Approximate values: calculated results with some random noise added.

[approximate HSE06 hybrid DFT] The shift in band alignment of In₀.₂₅Ga₀.₇₅N with respect to GaN for the In₀.₂₅Ga₀.₇₅N/GaN(0001) heterojunction with an interfacial As_N defect (2.85×10¹⁴/cm²) is about -0.2 eV.
Modelling substitutional Mn on the Al or Ga site at the Al₀.₂₅Ga₀.₇₅N/GaN(0001) heterointerface (2.85×10¹⁴/cm²) with approximate r2SCAN meta-GGA, one finds that the shift in band alignment of Al₀.₂₅Ga₀.₇₅N with respect to GaN is about 0.10 eV.
The shift in band alignment of Al₀.₂₅Ga₀.₇₅N with respect to GaN obtained with approximate r2SCAN meta-GGA for the Al₀.₂₅Ga₀.₇₅N/GaN(0001) heterojunction with an interfacial Cl interstitial (2.85×10¹⁴/cm²) (remark: a nearly equal site gives another shift) is 1.13 eV.
Using approximate r2SCAN meta-GGA, we find that the band line-up shift (Si₀.₅Ge₀.₅ minus Ge) for Pb_Ge or Pb_Si at the Si₀.₅Ge₀.₅/Ge(001) heterointerface (1.55×10¹⁴/cm²) (remark: the alloy is an ordered stand-in) is about 0.0 eV.
Question: For substitutional N on the As or P site at the In₀.₅Ga₀.₅P/GaAs(001) heterointerface (0.78×10¹⁴/cm²), what is the shift in band alignment of In₀.₅Ga₀.₅P with respect to GaAs in approximate r2SCAN meta-GGA? Answer: about 0.0 eV.
System: B substituting for Al, Ga or In at the In₀.₅Al₀.₅P/In₀.₅Ga₀.₅P(001) interface (0.78×10¹⁴/cm²); functional: approximate r2SCAN meta-GGA; shift in band alignment of In₀.₅Al₀.₅P with respect to In₀.₅Ga₀.₅P: about 0.0 eV.
Approximate r2SCAN meta-GGA | substitutional Sc on the Ga or In site at the In₀.₅Ga₀.₅As/InP(001) heterointerface (0.72×10¹⁴/cm²) | shift in band alignment of In₀.₅Ga₀.₅As with respect to InP | 0.01 eV
In this work, the band line-up shift (Si₀.₅Ge₀.₅ minus Ge) for an interstitial oxygen impurity at the film-substrate interface of Si₀.₅Ge₀.₅ on Ge(001) (0.78×10¹⁴/cm²) (remark: the alloy is an ordered stand-in) at the approximate r2SCAN meta-GGA level is about 0.01 eV.
Applied to tin occupying Ge or Si lattice sites at the interface of Si₀.₇₅Ge₀.₂₅ on (001)-oriented silicon (0.42×10¹⁴/cm²) (remark: the alloy is an ordered stand-in), approximate r2SCAN meta-GGA gives the band line-up shift (Si₀.₇₅Ge₀.₂₅ minus Si) as 0.00 eV.
Question: For N in place of As or P at the interface of In0.5Al0.5As on InP(001) (1.43×10¹⁴ per cm²), what is the shift in band alignment of In₀.₅Al₀.₅As with respect to InP in approximate r2SCAN meta-GGA? Answer: -0.01 eV.
